Surrogate-model predictions

Task: estimate the ML-predicted HSE06 result for a complex of Be replacing a Zr atom and Si in place of one Zr atom in monoclinic ZrO2 (P21/c) (remark: shallow levels aren't counted).
Answer: E(+2/+1) − E_VBM 0.48 eV

Task: estimate the ML-estimated HSE06 result for an Al_Zn substitution next to arsenic replacing a zinc atom in InGaZnO4 (P2/m) (an ordered alloy) (remark: shallow levels aren't counted).
Answer: ε(+4/+3) referenced to the valence band edge 1.4 eV

Q: What does ML-r2SCAN give for C atom at an interstitial site, q = +2 in YOF (R-3m) (rhombohedral)?
A: The rate-limiting migration barrier is 1.19 eV.

Task: estimate the estimated HSE06 result for the first-neighbour pair formed by Re occupying one Ga site and a single Zn atom replacing Ga in zinc-blende GaAs (remark: shallow levels aren't counted).
Answer: ε(0/-1) referenced to the valence band edge 0.92 eV

Q: What does ML-estimated HSE06 give for a single C atom replacing N immediately neighbouring an interstitial F atom in wurtzite GaN?
A: The binding energy of the -1 complex is 0.63 eV.

Q: What does ML-estimated HSE06 give for the first-neighbour pair formed by one Al atom in place of a host Zn atom and the Cu interstitial in wurtzite ZnO?
A: The binding energy (positive if they attract) (Al_Zn(+1) + Cu_i(+1) → Al_Zn–Cu_i(+2)) is -0.55 eV.

Q: What does ML-estimated HSE06 give for the C_i-Cr_i complex in cubic diamond (C)?
A: The complex binding energy, C_i(0) + Cr_i(+1) → C_i–Cr_i(+1) is 4.43 eV.

Q: What does surrogate r2SCAN give for In_Si with a neighbouring V_Si with charge +1 in silicon?
A: The migration enthalpy is 1.72 eV.

Task: estimate the ML-HSE06 result for the 0 state of S(N) diffusing via V(N) in AlN (P63mc) (wurtzite).
Answer: migration enthalpy 5.22 eV

Task: estimate the estimated HSE06 result for Al on Ga's site next to interstitial Mn in β-Ga2O3 (remark: shallow levels aren't counted).
Answer: energy of the +1/0 transition below the conduction band bottom 0.6 eV

Task: estimate the surrogate HSE06 result for the first-neighbour pair formed by the H interstitial and interstitial N in cubic CaF2 (remark: shallow levels aren't counted).
Answer: thermodynamic 0/-2 level above the valence band 7.25 eV

Task: estimate the ML-HSE06 result for the 1NN complex of one Na atom in an interstitial position with the Ge-on-W substitution in 2H-WSe2 (P63/mmc).
Answer: binding energy in the neutral charge state 1.49 eV

Task: estimate the ML-HSE06 result for Cl in place of one P atom next to a K interstitial in cubic InP (F-43m).
Answer: fixed-charge binding energy (q = +3) -0.62 eV

Q: What does estimated HSE06 give for a complex of a F_Si substitution and a Se_Si substitution in 4H-SiC?
A: The binding energy at E_F = the valence band's top is -0.92 eV.

Task: estimate the surrogate HSE06 result for Ag replacing a Si atom next to Na substituting for Si in sinoite (Si2N2O).
Answer: E_B (neutral) 1.82 eV

Q: What does ML-predicted HSE06 give for the oxygen vacancy next to interstitial chromium in bixbyite In2O3?
A: The pair binding energy at total charge +4 is -1.07 eV.

Q: What does surrogate HSE06 give for C on O's site next to interstitial Be in HfZrO4 (Pc) (an ordered alloy)?
A: The fixed-charge binding energy for C_O(+4) + Be_i(+2) → C_O–Be_i(+6) is -0.72 eV.

Task: estimate the ML-predicted HSE06 result for Nb on Be's site next to Zr on Be's site in wurtzite BeO (P63mc).
Answer: energy gain upon Nb_Be(-1) + Zr_Be(0) → Nb_Be–Zr_Be(-1) 2.26 eV

Q: What does surrogate HSE06 give for an interstitial Mn atom next to substitutional Ga on the Si site in zinc-blende SiGe (an ordered alloy)?
A: The pair binding energy at total charge +1 is 0.83 eV.

Task: estimate the surrogate HSE06 result for the Sn_Sc substitutional defect next to the Sc_i defect in bixbyite Sc2O3.
Answer: stabilization energy of the pair in Sn_Sc(-1) + Sc_i(-1) → Sn_Sc–Sc_i(-2) 1.13 eV

Q: What does ML-estimated HSE06 give for the first-neighbour pair formed by F at a site normally held by O and the Ag_Si substitutional defect in α-quartz SiO2 (remark: shallow levels aren't counted)?
A: The 0/-1 level, VBM-referenced is 2.12 eV.

Task: estimate the ML-HSE06 result for the As_Hf-Y_Hf pair in HfO2 (Pca21) (remark: shallow levels aren't counted).
Answer: E(-2/-4) − E_VBM 5 eV

Q: What does ML-estimated HSE06 give for a complex of a Mn interstitial defect and a vanadium interstitial defect in α-alumina (R$\bar{3}$c)?
A: The binding energy E$_{b}$ (Mn$_\text{i}$ (q = -1) + vanadium$_\text{i}$ (q = -1) → (Mn$_\text{i}$–vanadium$_\text{i}$) (q = -2), energy released on pairing) is 1.03 eV.

Task: estimate the ML-HSE06 result for migration of interstitial I in Ge (Fd-3m) (diamond-cubic, charge +3).
Answer: migration barrier 1.84 eV